Estimated by a model fitted to DFT

With ML-estimated r2SCAN+rVV10, we obtain for P63/mmc Mg(0001) on I41/amd WB(001) a work of separation of 2.5 J/m².